interface between TaN and GaN (0001) by ML-r²SCAN → interface energy -1.02 J/m²
interface between V3Ge and c-BN (001) by ML-r²SCAN → interface energy 3.42 J/m²
HfN on GaP(001) by ML-r²SCAN → interface energy 1.17 J/m²
interface between Ca2N and c-BN (001) by ML-r²SCAN → interface energy 3.03 J/m²
PtZn on β-Ga2O3(100) by ML-r²SCAN → interface energy 1.41 J/m²
Pt3Si on AlGaAs2(110) by ML-r²SCAN → interface energy 0.22 J/m²
RuZn3 on Si(111), with segregated Li by ML-r²SCAN → interface energy 0.37 J/m²
interface between Pd2Si and SiGe (001) by ML-r²SCAN → interface energy 0.96 J/m²
TiZn3 on ZnSe(001) by ML-r²SCAN → interface energy 0.48 J/m²
interface between CoSi2 and GaN (0001) by ML-r²SCAN → interface energy 1.38 J/m²
interface between TiPdGe and c-BN (001) by ML-r²SCAN → interface energy 3.28 J/m²
Sb on AlGaN2(10-10) by ML-r²SCAN → interface energy 1.69 J/m²
interface between HfSn and diamond (110) by ML-r²SCAN → interface energy 3.10 J/m²
interface between VPd3 and InAs (001) by ML-r²SCAN → interface energy 0.30 J/m²
interface between CoAl and Ga2AsSb (001) by ML-r²SCAN → interface energy 1.34 J/m²
interface between V and AlGaN2 (000-1) by ML-r²SCAN → interface energy -0.58 J/m²
interface between Rh and CdZnTe2 (001) by ML-r²SCAN → interface energy 0.79 J/m²
Mo5Si3 on GaP(001) by ML-r²SCAN → interface energy 1.42 J/m²
ScCu2Ga on Si(110), with segregated Se by ML-r²SCAN → interface energy 0.12 J/m²
interface between Er3Si5 and AlSb (110) by ML-r²SCAN → interface energy 0.26 J/m²
CuSe2 on GaN(10-10) by ML-r²SCAN → interface energy 1.29 J/m²
Lu3Si5 on ZnSe(110) by ML-r²SCAN → interface energy -0.43 J/m²
GdSi2 on 4H-SiC(000-1) by ML-r²SCAN → interface energy 1.50 J/m²
interface between Zr2Si and AlGaN2 (000-1) by ML-r²SCAN → interface energy -0.60 J/m²